{"formula": "a-Zr-Ti-La-O (cation ratio Zr:Ti:La = 85:12:3)", "xc": "ML-r2SCAN+rVV10", "remark": "a learned potential made the glass", "E [GPa]": 137}
{"formula": "a-C-N-B (8 at.% N and 4 at.% B, balance C, ρ = 3.233 g/cm³)", "xc": "ML-r2SCAN+rVV10", "remark": "a learned potential made the glass", "E [GPa]": 716}
{"formula": "amorphous Si89Sr11 oxynitride with 48% N", "xc": "ML-r2SCAN+rVV10", "remark": "a learned potential made the glass", "E [GPa]": 132}
{"formula": "a-Ta29.4Ca6.9O30.6N33.1", "xc": "ML-r2SCAN+rVV10", "remark": "a learned potential made the glass", "E [GPa]": 125}